However they are worded, all statements below give machine-learned estimates of the named method's results, not calculations or measurements. Some random noise has been added.

With the estimated r²SCAN functional, the minimum segregation energy (interface minus semiconductor interior, at the most favourable site) for an interface between ErBi and Si(111) containing one Nb atom in an interstitial position (remark: an idealized interface) works out to -2.0 eV.
For a system consisting of a layer of In(101) on a substrate of SrO(001) (rock salt structure) with 1.3e15 atoms/cm² of H sandwiched between them (remark: not checked against measurements), the estimated r²SCAN relaxed interfacial work of separation is about 0.15 J/m².
With the estimated HSE06 functional, the E<sub>b</sub> (neutral pair from neutral constituents, > 0 is attractive) for the Ag<sub>i</sub>-V<sub>O</sub> complex in MgO (magnesium oxide) (#225) works out to 5.6 eV.
Question: For the complex formed by a substitutional Pt impurity at the Cu site and a substitutional P impurity at the Cu site (PtCu–PCu) in cuprite (cuprous oxide), what is the E_bind for neutral defects (> 0 is attractive) in estimated HSE06? Answer: about 1.5 eV.
Using estimated r²SCAN+rVV10, we find that the interfacial work of separation (both surfaces relaxed, impurity retained by the one that binds it more strongly) for the In(101)/TiSi$_{2}$(010) (C54 structure) interface after the addition of 1/3 ML of Si (remark: this method has passed no lab check, and failed one on pairs that react) is 1.44 J/m².
Based on estimated HSE06, the overall binding energy for the AsS3V complex in Si (remark: all defects neutral) is estimated at about 10.1 eV.
The estimated r²SCAN value of the segregation energy per atom (most stable interface position minus a position inside the semiconductor) for the Pt_i defect sitting between the CaGe$_{2}$ film and the Si(111) surface (remark: an idealized interface) is -1.46 eV.
As for a Cu-site vacancy adjacent to As on the O site in cuprite Cu2O, the E_bind for neutral defects (energy released on pairing) with estimated HSE06 comes out at 0.9 eV.
